Estimated by a model fitted to DFT

{"compound": "ferroelectric orthorhombic HfO2", "system": "chromium in an interstitial position complexed with manganese in an interstitial position (Cr(i)–Mn(i))", "method": "ML-HSE", "remark": "shallow levels aren't counted", "transition level (4-/3-) below Ec [eV]": 0.16}